crystal  symmetry  system  method  remark  result
non-crystalline TiO$_{2}$–Ga$_{2}$O$_{3}$–La$_{2}$O$_{3}$–SiO$_{2}$ (65.4 mol% TiO$_{2}$, 25.5 mol% Ga$_{2}$O$_{3}$, 5.2 mol% La$_{2}$O$_{3}$, 3.9 mol% SiO$_{2}$)  -  -  ML-r2SCAN with HSE06's shift  a learned potential made the glass; this method failed a lab check  estimated optical band gap E$_{g}$ from the Tauc plot 4.28 eV
La2ZrO5  P21/m  -  ML-DFT (PBEsol)  -  estimated energy band gap 3.48 eV
Al$_{3}$V gate on HfSiO$_{4}$  -  -  ML-r2SCAN meta-GGA  a learned potential made the glass; this method failed a lab check  EWF 3.93 eV
Y$_{2}$MgGeO$_{6}$  No. 14  -  ML-HSE06 hybrid DFT  without LO-TO splitting  highest phonon wavenumber at q = 0 (without LO–TO splitting) 697 cm⁻¹
BaCuScS$_{2}$Se  No. 63  S$_\text{Se}$ defect, in the growth that favours it most  ML-r2SCAN+rVV10 with HSE06 band edges  further charges may be stable  formation energy for E$_{F}$ in the middle of the band gap 0.03 eV
Mg$_{12}$Zn$_{3}$GeO$_{16}$  No. 217  (110) slab  ML-r2SCAN meta-GGA  -  surface energy γ 1.09 J m⁻²
P63/mmc Na3Sb(10-11) on P42/nmc ZrO2(001)  -  -  ML-r2SCAN+rVV10 with HSE06 band edges  -  VBO (Na$_{3}$Sb − ZrO$_{2}$) 4.41 eV
Ga$_{2}$GeTe  No. 122  Al$_\text{Ge}$ defect  ML-r2SCAN+rVV10 with HSE06 band edges  further charges may be stable  (0/−1) CTL above the VBM 0.00 eV
tetragonal Na$_{2}$HgO$_{2}$ (001)/orthorhombic GeS (100)  -  -  ML-r2SCAN+rVV10 with HSE06 band edges  -  VBO (Na$_{2}$HgO$_{2}$ − GeS) -0.23 eV
MgNi2F6  P-31m  (11-21) surface, from the bulk band edges  ML-HSE06 hybrid DFT  -  E$_{vac}$ − E$_{VBM}$ 9.44 eV
Sr2ZnS3  Pnma  C on S's site  ML-r2SCAN with HSE06 band edges  further charges may be stable  (0/−1) CTL above the VBM 1.94 eV
VSOF$_{7}$  No. 8  -  ML-HSE06 hybrid DFT  -  estimated energy band gap 4.47 eV
BaNi$_{2}$SnSe$_{4}$  No. 166  (0001) slab  ML-r2SCAN meta-GGA  -  work function Φ 2.43 eV
Sm$_{2}$Be$_{2}$SiO$_{7}$  No. 113  -  ML-r2SCAN meta-GGA  -  total (electronic + ionic) dielectric constant 10.8
CaAg$_{3}$In$_{2}$  No. 139  -  ML-DFT (PBEsol)  -  modulus of rigidity 20.6 GPa
CdAl4As4S  C2/m  -  ML-r2SCAN meta-GGA  without LO-TO splitting  highest phonon wavenumber at q = 0 (without LO–TO splitting) 425 cm⁻¹
amorphous Sr62S32Al6 oxide  -  -  ML-r2SCAN meta-GGA  a learned potential made the glass  estimated band gap including tail states 3.81 eV
Ca$_{3}$MgZn$_{7}$SiO$_{13}$  No. 2  (100) slab  ML-r2SCAN meta-GGA  -  E$_{vac}$ − E$_{VBM}$ 5.55 eV
KO₆OsRb₃  No. 167  interchange of one Rb atom and one K atom, charge: 0  ML-r2SCAN meta-GGA  -  energy required to interchange two atoms on nearby lattice sites 0.80 eV
Tl$_{3}$AgTeS$_{9}$  No. 5  -  ML-r2SCAN+rVV10  -  hole effective mass m$_{p}$* 1.08 mₑ
Cd$_{0.125}$Zn$_{0.875}$O/Al$_{0.4375}$Ga$_{0.5625}$N interface (substrate: AlN(0001))  -  -  ML-HSE06+SOC  this method failed a lab check  VBO (Cd$_{0.125}$Zn$_{0.875}$O − Al$_{0.4375}$Ga$_{0.5625}$N) 0.58 eV
Ag$_{2}$PbV$_{3}$  No. 44  -  ML-HSE06 hybrid DFT  -  estimated energy band gap 0.00 eV
Ba2Sc4Ge3Te12  P21/m  -  ML-r2SCAN+rVV10 and PBEsol  -  total (electronic + ionic) dielectric constant 24.5
Ir on a ZnO (0001) substrate  -  -  ML-r2SCAN meta-GGA  -  specific interface energy γ$_{i}$ 2.38 J m⁻²